ML-r2SCAN predicts that Nb2O13Pb4Zr2 in P1, no. 1 has an average electron effective mass of 0.91 m_0.